Estimates, from a fitted model

Table. ML-estimated maximum zone-centre phonon frequency [cm⁻¹].
Ca2Fe0.83Ag0.17SeO6, 816
Rb0.8Cs0.2I, 80.0
C16H14CoN6S4, 3346
Ga0.99As0.01, 242
KHo3O5, 635
Cr2RbS7Si2, 607
TlFeS3, 421
KGeAs, 265
SrPd2O2, 567
O4F2, 1489
KSrCo2F7, 510
La5Nb2Se12, 253
Ce0.97Sr0.03Ni1.712As2, 257
Zr4C, 538
Na3BiS3, 301
MnGa2, 264